PtS (P42/mmc), Cl on S's site
functional: ML-r2SCAN with HSE06 band edges
remark: further charges may be stable
(0/+) charge transition level above the VBM: 1.60 eV

C$_{11}$H$_{9}$N$_{3}$O$_{4}$ (P2$_{1}$/m, monoclinic)
functional: ML-hybrid DFT (HSE06)
estimated band-gap energy: 2.76 eV

FeNi$_{3}$(100) [Pm-3m] contact on HfO$_{2}$(110) [Fm-3m]
functional: ML-r2SCAN+rVV10 with HSE06 band edges
remark: this method failed a lab check
Schottky barrier Φ$_{n}$: 1.92 eV

Hf$_{3}$Pd$_{3}$Ru$_{4}$Pt$_{8}$ (C2/m, monoclinic)
functional: ML-r2SCAN+rVV10
K$_{0}$: 255 GPa

a-SiO$_{2}$/a-HfO$_{2}$ (Th oxide layer)
functional: ML-DFT (r2SCAN)
remark: a learned potential made the glass; this method failed a lab check; the HfO2 is largely crystalline
ΔVt: -0.413 V

junction between GaP and AlGaP (Al fraction 0.25) grown on AlP(001)
functional: ML-HSE06 + spin-orbit coupling
remark: this method failed a lab check
CBM of Al$_{0.25}$Ga$_{0.75}$P relative to GaP: -0.11 eV

silicon yttrium aluminum oxide glass (Si$_{0.52}$Y$_{0.36}$Al$_{0.12}$O$_{1.76}$)
functional: ML-r2SCAN+rVV10
remark: a learned potential made the glass
formation energy E$_{f}$: -3.33 eV per atom

Re (P6$_{3}$/mmc, hexagonal), dilute Y dopant
functional: ML-DFT (r2SCAN)
solution enthalpy referenced to the pure solute element: 2.71 eV